# Surrogate-model predictions for known or invented materials (not simulated directly)

crystal	symmetry	method	result
Cs3 Hf2 K1 O6	Pmc2_1	ML-r2SCAN	optical dielectric constant calculated with r2SCAN 3.11
Ag3In/AlGaN2(0001) metal-semiconductor junction	-	ML-r2SCAN	interfacial energy σ 1.30 J/m2